Q: What does an ML model of the study of adsorption in HSE06 (starting from r2SCAN's structures) give for the (10-11) surface of Ba2Na2O3 in R-3m?
A: The HSE06 ΔE_ads(H) is 0.07 eV.